Estimates for ideal, clean interfaces

crystal; method; remark; work of separation [J/m²]
film of Fm-3m Ag(100) on Cmc21 SrBi2Ta2O9(100); ML-predicted r2SCAN+rVV10; this method failed a lab check: work of separation; 0.85
Fd-3m Si(100) on I-42d CuInS2(101); ML-predicted r2SCAN+rVV10; -; 1.55
I4/mcm Mo5Ge3(101) on Pbam Ca2SnO4(010); ML-predicted r2SCAN+rVV10; this method failed a lab check: work of separation; 2.34
P63/mmc Ru(0001) on I222 Ag2BaSnSe4(001); ML-predicted r2SCAN+rVV10; this method failed a lab check: work of separation; 2.14
film of P63/mmc SrCuAs(10-10) on Pm-3m SrTiO3(100); ML-predicted r2SCAN+rVV10; -; 0.83
P-4m2 AlInP2(001) [zincblende (100)] on Fm-3m K2Te(110); ML-predicted r2SCAN+rVV10; -; 0.81
Cmcm TaB(001) on Fm-3m KCl(110); ML-predicted r2SCAN+rVV10; this method failed a lab check: work of separation; 0.78
film of Fm-3m TbTe(100) on Pm-3m Ti3AlN(100); ML-predicted r2SCAN+rVV10; -; 1.4
film of Cmcm CrB(010) on P-4m2 InGaSb2(100) [zincblende (110)]; ML-predicted r2SCAN+rVV10; this method failed a lab check: work of separation; 2.47
film of Fd-3m Pd13Te3(100) on F-43m GaN(100); ML-predicted r2SCAN+rVV10; this method failed a lab check: work of separation; 3.68
film of Pm-3m HoHg(110) on R-3c LaAlO3(10-14); ML-predicted r2SCAN+rVV10; this method failed a lab check: work of separation; 2.09
film of Fm-3m Ir(111) on I4/m Nb4N5(100); ML-predicted r2SCAN+rVV10; -; 3.13
film of Im-3m Nb(110) on Pnma PdSi(111); ML-predicted r2SCAN+rVV10; -; 4.32
P-6m2 WC(10-11) on I4/mmm TiAl3(101); ML-predicted r2SCAN+rVV10; -; 3.72
film of P4/mcc NbTe4(100) on R-3m MgAl2Se4(0001); ML-predicted r2SCAN+rVV10; this method failed a lab check: work of separation; 0.23
film of P6/mmm YCu5(10-10) on I4/mcm Zr2Si(101); ML-predicted r2SCAN+rVV10; -; 3.1